Estimates, from a fitted model

For each compound: ML-estimated relative permittivity; ML-estimated volume per atom [Å³]; ML-estimated Debye temperature [K]; ML-estimated tensile modulus [gigapascals]
RbNb3CuMoO12: 27.1, 14.2, 370, 110
Ba1.9Sr0.1Ce0.018DyNbO6.04: 40.8, 15.1, 430, 200
Ho2PdPbW3O14: 21.4, 13.3, 320, 121
ordered Hf0.75Ti0.25O2: 26.1, 11.3, 470, 246
Sr2Si2GeO7: 9.6, 14.5, 450, 106
Ge0.89Sn0.11O2: 12.3, 10.7, 570, 215
La3Ba4Ti3Ta5O27: 58, 13.8, 390, 175
K0.09Li2.91B0.059SbO4.089: 10.3, 9.8, 530, 130